Estimated by a model fitted to DFT

| Crystal | Functional | Remark | Result |
|---|---|---|---|
| Rh(001) on Al-ended Ti3AlC2(0001) (312 MAX structure) | estimated r2SCAN+rVV10 | this method has passed no lab check, and failed one on pairs that react | interfacial cleavage energy 5.6 J/m2 |
| P42/mnm RuO2(100) on I-42d CuPN2(101) | estimated r2SCAN+rVV10 | this method failed a lab check: work of separation | work of separation (WoS) 2.5 J/m2 |
| tetragonal PbTiO3(100) covered by SrZn2P2(10-11) | estimated r2SCAN+rVV10 | - | work of separation (WoS) 1.2 J/m2 |
| Cmcm Nb2B3(010) on P63/mmc Mo2GaC(0001) | estimated r2SCAN+rVV10 | - | work of separation (WoS) 4.9 J/m2 |
| MgAl2O4(110) covered by orthorhombic SrZrO3(001) | estimated r2SCAN+rVV10 | - | work of separation (WoS) 2.7 J/m2 |
| Cu(111)–WSi-ended W5Si3(110) (W5Si3 structure) interface | estimated r2SCAN+rVV10 | this method has passed no lab check, and failed one on pairs that react | interfacial cleavage energy 3.8 J/m2 |
| YPd3(100) covered by Ni5Ge3(100) | estimated r2SCAN+rVV10 | - | work of separation (WoS) 3.4 J/m2 |
| I4/mmm MoSi2(110) on Fm-3m Rb2PtCl6(111) | estimated r2SCAN+rVV10 | this method failed a lab check: work of separation | work of separation (WoS) 0.8 J/m2 |
| RbYS2(0001) covered by Be(0001) | estimated r2SCAN+rVV10 | this method failed a lab check: work of separation | work of separation (WoS) 0.4 J/m2 |
| Ag(111) covered by Pd7Se4(010) | estimated r2SCAN+rVV10 | - | work of separation (WoS) 1.8 J/m2 |
| BaTiF6(01-12) covered by SiO2(100) [I-42d] | estimated r2SCAN+rVV10 | - | work of separation (WoS) 2.1 J/m2 |
| CoAl(100) covered by LuMg(100) | estimated r2SCAN+rVV10 | - | work of separation (WoS) 4.4 J/m2 |
| Immm Nb3B4(001) on P63/mmc V2AlC(0001) | estimated r2SCAN+rVV10 | - | work of separation (WoS) 4.6 J/m2 |
| La(001)–Ta3N5(110) (pseudobrookite structure) interface | estimated r2SCAN+rVV10 | this method failed its lab check | interfacial cleavage energy 2.1 J/m2 |
| CaCd2Sb2(0001) covered by Co2MnSn(111) | estimated r2SCAN+rVV10 | this method failed a lab check: work of separation | work of separation (WoS) 2.1 J/m2 |
| SrO2(001) covered by ScB2(11-20) | estimated r2SCAN+rVV10 | this method failed a lab check: work of separation | work of separation (WoS) 5.4 J/m2 |
| Re(0001) on LaPO4(001) (monazite structure) | estimated r2SCAN+rVV10 | this method failed a lab check: a work of adhesion's change between two substrates | interfacial cleavage energy 1 J/m2 |
| Sb2Te(0001) covered by ScS(100) | estimated r2SCAN+rVV10 | - | work of separation (WoS) 0.7 J/m2 |
| F-43m ScPdSb(110) on F-43m ZnS(110) | estimated r2SCAN+rVV10 | - | work of separation (WoS) 0.9 J/m2 |
| BaBiO3(10-1) covered by Co2Si(001) | estimated r2SCAN+rVV10 | this method failed a lab check: work of separation | work of separation (WoS) 2.8 J/m2 |
| P63/mmc TiSe(10-10) on Pnnm Pd2B(010) | estimated r2SCAN+rVV10 | - | work of separation (WoS) 1.4 J/m2 |
| Fm-3m HfB12(100) on P63/mmc ZrNi3(10-10) | estimated r2SCAN+rVV10 | - | work of separation (WoS) 4.7 J/m2 |
| CoSi(111) covered by Tl(10-11) | estimated r2SCAN+rVV10 | - | work of separation (WoS) 2 J/m2 |
| Ru4Si3(001) covered by Al(100) | estimated r2SCAN+rVV10 | - | work of separation (WoS) 3.3 J/m2 |
| R-3m Sr3V2O8(0001) on P63/mmc GaS(0001) | estimated r2SCAN+rVV10 | - | work of separation (WoS) 0.3 J/m2 |
| CsS(010) covered by Pd(111) | estimated r2SCAN+rVV10 | this method failed a lab check: work of separation | work of separation (WoS) 1.3 J/m2 |
| F-43m BeS(100) on R-3c Fe2O3(10-11) | estimated r2SCAN+rVV10 | - | work of separation (WoS) 1.8 J/m2 |
| Cr5B3(101) covered by NiSb2(010) | estimated r2SCAN+rVV10 | - | work of separation (WoS) 2.7 J/m2 |
| I41/amd Sn(101) on I41/amd HfSiO4(100) | estimated r2SCAN+rVV10 | this method failed a lab check: work of separation | work of separation (WoS) 0.6 J/m2 |
| SrTe(100) covered by NaI(100) | estimated r2SCAN+rVV10 | - | work of separation (WoS) 0.6 J/m2 |
| K(110)–MoO3(100) (molybdite structure) interface | estimated r2SCAN+rVV10 | this method failed a lab check: a work of adhesion's change between two substrates | interfacial cleavage energy 2.2 J/m2 |
| Bi2Te2Se(0001) covered by Ti5Si3(0001) | estimated r2SCAN+rVV10 | this method failed a lab check: work of separation | work of separation (WoS) 1.9 J/m2 |